Calculated results with some random noise added

4H-SiC, germanium on the silicon site beside boron substituting for silicon by approximate HSE06 => binding energy when E_F lies at the conduction band's bottom -0.05 eV
monoclinic ZrO2, Mg on Zr's site next to Sc on Zr's site by approximate HSE06 => association energy for Mg_Zr(0) + Sc_Zr(-1) → Mg_Zr–Sc_Zr(-1) 0.16 eV
polar orthorhombic HfO2, C_O-C_O pair by approximate HSE06 (remark: a level of C_O–C_O may be missing) => CBM-referenced depth of ε(0/-1) 2.5 eV
2H-MoS2 (P63/mmc), substitutional Re on the Mo sublattice next to a H atom at an interstitial site by approximate HSE06 (remark: the donor level of Re_Mo is probably too deep) => pair binding energy for a Fermi level at mid-gap 0.47 eV
MgO, Ge_int carrying total charge +2, rock-salt by approximate r2SCAN => hopping barrier for long-range diffusion (in all three dimensions) 1.6 eV
CaF2 (Fm-3m), cadmium hopping via vacancies, fluorite-type, on Ca's site, paired with a vacancy of Ca, charge -2 by approximate r2SCAN => energy barrier for diffusion (excluding formation) (in all three dimensions) 2.22 eV
rhombohedral LaAlO3, F_O-V_La complex by approximate HSE06 => pair binding energy (F_O(+1) + v_La(+1) → F_O–v_La(+2)) 0.25 eV
wurtzite AlN, substitutional Mg on the Al site adjacent to Zr at a site normally held by Al by approximate HSE06 => 0/-1 thermodynamic level (from VBM) 5 eV
cassiterite (SnO2), Ga atom occupying a Sn site beside Ga substituting for Sn by approximate HSE06 => stabilization energy of the pair in Ga_Sn(-1) + Ga_Sn(-1) → Ga_Sn–Ga_Sn(-2) -0.31 eV
Hf0.5Zr0.5O2 in hafnia's polar orthorhombic form, with Hf and Zr in alternate (001) planes, Mg on Hf's site next to a vacancy of O by approximate HSE06 => binding energy associated with Mg_Hf(-2) + v_O(-2) → Mg_Hf–v_O(-4) -0.47 eV
wurtzite GaN, As_N-Zn_Ga pair by approximate HSE06 (remark: As_N–Zn_Ga(+3) can rearrange into a lower defect; As_N–Zn_Ga can rearrange into a lower defect) => binding energy (positive if they attract) (As_N(+1) + Zn_Ga(0) + 2 h⁺ → As_N–Zn_Ga(+3)) 1.96 eV
diamond-cubic Ge, S_Ge substitutional defect and Sn substituting for Ge side by side by approximate HSE06 => binding energy of the +1 complex 0.4 eV